| Crystal | Symmetry | Case | Functional | Remark | Result |
|---|---|---|---|---|---|
| 6H-SiC (0001) contacted by Au3Cu | - | - | ML-r²SCAN with HSE06 band edges | this method failed a lab check | electron barrier 1.38 eV |
| Al3IrMn4 | P4mm | - | ML-DFT (r2SCAN) | - | shear modulus 72 GPa |
| ZnNaAsSe4 | I-4 | - | ML-r²SCAN+rVV10 | - | estimated band gap 1.56 eV |
| Os(0001) on HfSiO4(100) (zircon structure) | - | - | ML-r²SCAN+rVV10 with HSE06 band edges | - | electron barrier 3.02 eV |
| zirconium trialuminide (ZrAl3) | I4/mmm | (112) surface | an ML model of the study of adsorption in HSE06 (starting from r²SCAN's structures) | - | adsorption energy of H by HSE06 -0.64 eV |
| Hf3Sb | R3 | - | ML-DFT (r2SCAN) | - | shear modulus 54 GPa |
| Zn3La3CaGe12C2 | P4/nmm | - | ML-DFT (r2SCAN) | - | resistivity at 300 K 52 μΩ cm |
| ordered ZnGeAs0.5P1.5 | C2 | Ge vacancy defect | ML-r²SCAN with HSE06 band edges | further charges may be stable | transition level above valence band (+1/0) 0.20 eV |